{"formula": "Ba5BiGe5KO21Zn3", "sg": "P2, #3", "xc": "ML-HSE06", "ε_inf": 3.36}
{"formula": "AlFeNiO4", "sg": "Imma, #74", "xc": "ML-HSE06", "ε_inf": 4.26}
{"formula": "GdInNbO7Rb3", "sg": "P-3m1, #164", "xc": "ML-r2SCAN", "ε_inf": 3.92}
{"formula": "CaMgTi2O6", "sg": "P42mc", "xc": "ML-r2SCANh", "ε_inf": 5.01}
{"formula": "LiGa(SeO3)2", "sg": "I-42d", "xc": "ML-HSE06", "ε_inf": 3.07}
{"formula": "Se4SnSr3", "sg": "I-43m, #217", "xc": "ML-HSE06", "ε_inf": 6.39}
{"formula": "Ag3Li6Na15P8", "sg": "P6_3/mmc, #194", "xc": "ML-r2SCAN", "high-frequency dielectric constant ε_∞ (r2SCAN)": 6.72}
{"formula": "Ge3O9Rb2Ti", "sg": "P6_3/m, #176", "xc": "ML-r2SCAN", "high-frequency dielectric constant ε_∞ (r2SCAN)": 3.34}
{"formula": "Li8IrO6", "sg": "R-3", "xc": "ML-PBEsol+U", "ε_inf": 4.83}
{"formula": "NbO6Sr2Tb", "sg": "I4/m, #87", "xc": "ML-r2SCAN", "ε_inf": 4.26}
{"formula": "Cu3Na3P2", "sg": "R-3m, #166", "xc": "ML-HSE06", "ε_inf": 9.1}
{"formula": "CsH2N", "sg": "P1, #1", "xc": "ML-HSE06", "ε_inf": 2.71}
{"formula": "AlBeO5ScZn", "sg": "Pna2_1, #33", "xc": "ML-r2SCAN+U", "ε_inf": 3.58}
{"formula": "F8Na2Zn3", "sg": "C2/m, #12", "xc": "ML-r2SCAN", "ε_inf": 2.06}
{"formula": "F6FrILa2O2", "sg": "Imma, #74", "xc": "ML-r2SCAN", "ε_inf": 2.66}
{"formula": "BaTeO3 (barium tellurite)", "sg": "P2_1, #4", "xc": "ML-r2SCAN", "high-frequency dielectric constant ε_∞ (r2SCAN)": 3.39}
{"formula": "Mg4MoO6", "sg": "R3, #146", "xc": "ML-r2SCAN", "high-frequency dielectric constant ε_∞ (r2SCAN)": 4.08}
{"formula": "Cd2Si2SbP3", "sg": "C2", "xc": "ML-r2SCAN and r2SCAN+rVV10", "ε_inf": 10.7}
{"formula": "LiNdO6Sn2", "sg": "Pmc2_1, #26", "xc": "ML-HSE06", "ε_inf": 3.85}
{"formula": "Ge2O6Si", "sg": "C2, #5", "xc": "ML-B3LYP", "ε_inf": 2.54}
{"formula": "CuO6Se2", "sg": "Cc, #9", "xc": "ML-HSE06, on the structure from r2SCAN+U+rVV10", "ε_inf": 3.45}
{"formula": "O8PbTi3", "sg": "I-42m, #121", "xc": "ML-HSE06", "ε_inf": 5.80}
{"formula": "MgN4Sr2W", "sg": "Pmmn, #59", "xc": "ML-HSE06", "ε_inf": 4.75}
{"formula": "HfMoO4", "sg": "Cmmm, #65", "xc": "ML-r2SCAN+U and HSE06", "ε_inf": 5.26}
{"formula": "C13H8N3O7Re", "sg": "P-1", "xc": "ML-r2SCAN", "high-frequency dielectric constant ε_∞ (r2SCAN)": 3.16}
{"formula": "BiF5Sn", "sg": "Pmn2_1, #31", "xc": "ML-r2SCAN", "high-frequency dielectric constant ε_∞ (r2SCAN)": 3.21}
{"formula": "As5Ba2MgPSn3", "sg": "I-42m, #121", "xc": "ML-r2SCAN", "high-frequency dielectric constant ε_∞ (r2SCAN)": 11.4}
{"formula": "CdSe3Zn2", "sg": "C2/c, #15", "xc": "ML-r2SCAN", "high-frequency dielectric constant ε_∞ (r2SCAN)": 7.29}
{"formula": "Al2CdS2Se2", "sg": "C2/m, #12", "xc": "ML-HSE06", "ε_inf": 5.19}
{"formula": "Ca11V4Si3O27", "sg": "Cm", "xc": "ML-HSE06", "ε_inf": 3.07}
{"formula": "Ba3S7Sn2", "sg": "P6_3, #173", "xc": "ML-r2SCAN", "high-frequency dielectric constant ε_∞ (r2SCAN)": 4.88}
{"formula": "BaThO3", "sg": "P21/c", "xc": "ML-HSE06", "ε_inf": 3.85}